ML-r2SCAN with HSE06 band edges predicts that substitutional zirconium on the lutetium site (ZrLu) in LuTaO4 (space group #88) (remark: further charges may be stable) has a transition level above valence band (+1/0) of 5.06 eV.

ML-r2SCAN+rVV10 gives KCaCl2F (space group #11) a hole mass of 5.4 m_e.

ML-r2SCAN gives Ba3PbRuO6 (space group #3) an electron effective mass of 8.3 electron masses.

an ML model of a dielectric-dependent hybrid with spin–orbit coupling gives a BaZrO3/BaZrO3 heterostructure, pseudomorphic on KNbO3(001) (remark: this method failed a lab check) an electron barrier from the first layer into the second of 0.01 eV.

ML-r2SCAN predicts that Ta2Co5Rh (space group #123) has a bulk modulus of 225 GPa.

ML-r2SCAN predicts that the (100) surface of HGaO2 (space group Pna21) (from the bulk band edges) has an ionization energy of 8.04 eV.

ML-HSE06 gives Sb4O4BrF3 (space group #7) an estimated band gap of 4.08 eV.

ML-r2SCAN predicts that LuLa7Se12 (space group I212121) (at 300 K) has an isotopically pure lattice thermal conductivity of 1.49 W/(m K).

ML-r2SCAN+rVV10 predicts that Tl(0001) on a Ti2N(111) substrate (remark: this method failed a lab check) has a work of separation of 1.42 J/m².

ML-r2SCAN with HSE06 band edges gives substitutional palladium on the silver site (PdAg) in CsAg(SeO4)2 (space group #12) (in the growth that favours it most) (remark: further charges may be stable) a formation energy with Fermi level in mid gap of 0.62 eV.

ML-r2SCAN gives melt-quenched amorphous 81.9SiO2·14.5GeO2·3.6In2O3 (remark: a learned potential made the glass) a static dielectric constant of 4.51.

ML-r2SCAN with HSE06's shift gives melt-quenched amorphous 94.2MgO·5.8P2O5 (remark: a learned potential made the glass; this method failed a lab check) an estimated Tauc gap of 4.66 eV.

ML-r2SCAN gives Na7In2IO10 (space group #12) an electron effective mass of 0.45 electron masses.

ML-r2SCAN gives the (10-12) face of Er2LuC2 (space group #194) a work function of 2.95 eV.

ML-HSE06 gives the (201) face of Sn(SeO3)2 (space group #205) (from the bulk band edges) an ionization energy of 8.93 eV.

ML-r2SCAN gives KBO2 (space group R-3c) a hole mass of 4.7 m_e.

ML-r2SCAN gives Zn3GaFeCo3 (space group #123) a mean linear thermal expansion at 300 K of 14.4 ppm/K.

ML-r2SCAN and r2SCAN+rVV10 gives Sr4Sb2O (space group #139) a static dielectric constant of 22.2.

ML-r2SCAN gives SrHf4N6 (space group #12) an estimated band gap of 1.50 eV.

ML-r2SCAN with HSE06 band edges gives substitutional chlorine on the oxygen site (ClO) in Y2W3O12 (space group #60) (remark: further charges may be stable) a transition level above valence band (0/-1) of 5.39 eV.

ML-r2SCAN+rVV10 predicts that Cu(111) on a CaZrO3(001) substrate (remark: this method failed a lab check) has a work of separation of 1.10 J/m².

ML-r2SCAN predicts that Fe3Se2 (space group R32) has a shear modulus of 33.5 GPa.

ML-HSE06 gives the (110) surface of CuPd(CN)4 (space group Cmcm) (from the bulk band edges) an ionization energy of 7.92 eV.

ML-r2SCAN gives ZrMn4B4 (space group #137) a plasma frequency of 2.24 eV.

ML-r2SCAN+rVV10 with HSE06 band edges gives the orthorhombic Ru2Si(001)/bixbyite Tm2O3(110) interface (remark: this method failed a lab check; 4f levels left out) an electron barrier of 2.04 eV.

ML-r2SCAN gives CaZnBeSe3 (space group C2221) an electronic permittivity by r2SCAN of 5.80.

ML-r2SCAN+rVV10 gives C12H10BrTa3O2S (space group #2) a hole mass of 9.2 m_e.

ML-HSE06 gives BaHfGeO5 (space group #15) an estimated band gap of 5.38 eV.

ML-r2SCAN predicts that ZnMn(CO)4 (space group P42/mcm) (remark: without LO-TO splitting) has a highest zone-center phonon of 2081 cm⁻¹.

ML-r2SCAN gives Nb in Pt at 700 K a free energy of segregation to grain boundaries of -0.06 eV.

ML-r2SCAN+rVV10 with HSE06 band edges gives the 1L-antimonene/Au(110) interface (remark: this method failed a lab check) an electron barrier of 0.73 eV.

ML-r2SCAN+rVV10 predicts that melt-quenched amorphous Ba10Te77Se13 (remark: a learned potential made the glass) has a density of 5.59 g/cm³.